SrCoO3 (C2/c); ML-r2SCAN meta-GGA; distance to the next valence band of its spin: 0.01 eV
Be3SnO5 (P4/ncc); ML-r2SCAN meta-GGA; r2SCAN gap without the coupling: 3.7 eV
La2Zn3In3 (Pmmm); ML-r2SCAN meta-GGA; elastic constant (C12): 38 GPa
Y2Zr3V15 (Amm2); ML-r2SCAN meta-GGA; wavelength (dip in reflectance): 496 nm
In2Mo6N7 (P63/mmc), neutral In vacancy; ML-r2SCAN meta-GGA; change of the net moment by a vacancy: 0.00 μB
Sr2Zr7O16 (R-3), at 300 K; ML-r2SCAN meta-GGA; frequency below which heat is carried (50%): 73 cm-1
MnAu6Sn (C2/m); ML-r2SCAN meta-GGA; elastic constant (C13): 109 GPa
Lu2MoO6 (P2/c), (010)-oriented surface, from the bulk band edges; ML-r2SCAN meta-GGA; electron affinity: 4.7 eV
La6Co4RuAl3Sn (P-6m2); ML-r2SCAN meta-GGA; reflectance (550 nm): 55 %
BaY2SnSe6 (P-1); ML-r2SCAN meta-GGA; highest longitudinal phonon frequency at gamma: 250 cm-1
Zn2AuF5 (Cmcm); ML-r2SCAN shifted to the HSE06 gap; efficiency of an ideal solar cell 0.5 μm thick by direct absorption: 3 %
Sb3SeS3 (P2_1/m); ML-r2SCAN+rVV10; absorption of a small sphere in water (400 to 700 nm): 12 μm²/μm³